Sr3Mg3IrCuAg (space group P-6) was studied in ML-DFT (r2SCAN), where its plasma frequency equals 3.4 eV.

Within ML-DFT (r2SCAN), the (01-11) surface of CuGe2 (space group P-3m1) is found to have an E_ads(S) from r2SCAN of -0.6 eV.